Please note that all values here are machine-learned estimates of the indicated method's results, not actual calculations or measurements. Some random noise has been added.

The ML-predicted HSE06 data give the defect-defect binding energy for a defect pair in monolayer WS2 with an added Co atom on top of the layer next to one N atom adsorbed on the sheet (remark: all defects neutral) as 2.24 eV.
The ML-predicted HSE06 functional places the binding energy (positive if they attract) (between neutral defects) for the Pd-Be pair ($\mathrm{Pd_{i}}$–$\mathrm{Be_{Ge}}$) in diamond-cubic germanium (No. 227) at about 1.21 eV.
When a W-for-B substitution complexed with a Fe interstitial in h-boron nitride (P63/mmc, no. 194) is treated with ML-predicted HSE06, the complex binding energy for neutral defects (> 0 is attractive) is 2.3 eV.
In the ML-predicted r2SCAN description of a substitutional Sn atom at the interface of Au2Ga on Si (110) (remark: an idealized interface), the segregation energy per dopant atom is about -0.4 eV.
For the work of separation of Ag (111) deposited over B impurities at 1.1e15 cm⁻² on α-cristobalite-structured SiO2 (111) (remark: not checked against measurements), ML-predicted r2SCAN yields 0.4 J m⁻².
Estimated interfacial segregation energy for B on a host lattice site at the interface between Pt3Si (cementite type) and Ge (001) (remark: an idealized interface) (ML-predicted r2SCAN): about -0.2 eV.
At the ML-predicted HSE06 level, the E_bind for neutral defects (positive = bound) for the Ru–vacancy complex (Ru_i–V_Ge) in zinc-blende Si0.5Ge0.5 (modeled as an ordered alloy) is 3.5 eV.
Here the binding energy (positive if they attract) (between neutral defects) for Ba on In's site next to Ta on Ga's site in CuAu-I ordered InGaAs2 (P-4m2, an ordered alloy) is given by ML-predicted HSE06 as about 1.42 eV.
For Cd (0001) deposited over O at a dose of 8.8e14 cm^-2 on tetragonal zirconia-structured ZrO2 (101) (remark: this method failed a lab check: a work of adhesion's change between two substrates), the relaxed separation work at the ML-predicted r2SCAN+rVV10 level of theory is 0.3 J m⁻².
[ML-predicted r2SCAN+rVV10] The relaxed adhesion energy (work per area to split the interface, minimized over which surface keeps the impurity) for Ir (111) on B-ended VB2 (0001) with 1.1e15 O atoms per square centimetre where the two meet (remark: this method has passed no lab check, and failed one on pairs that react) is 0.6 J m⁻².
